Output of a DFT surrogate for materials that may not exist.

ordered Cs0.5Rb1.5TiBeSe4 (space group C2/m) was studied in ML-r²SCAN+rVV10, where its K0 equals 21.0 GPa.
Within ML-r2SCAN, Nb3BeC (space group Cmcm) is found to have a K0 of 211 GPa.
Within ML-r2SCAN, LiAlAs2 (space group Pca21) is found to have a K0 of 46.3 GPa.
Within ML-r2SCAN, SiTa3 (space group Pnma) is found to have a K0 of 218 GPa.
MgPt2Ti (space group Fm-3m) was studied in ML-r²SCAN+rVV10, where its K0 equals 176 GPa.
Within ML-r2SCAN, Be8CuIr6Zn (space group I-4) is found to have a K0 of 225 GPa.
Mg2MoO6Sc (space group P1) was studied in ML-r²SCAN+U, where its K0 equals 169 GPa.
Within ML-PBEsol, Co3GeS2 (space group P63/mmc) is found to have a K0 of 117 GPa.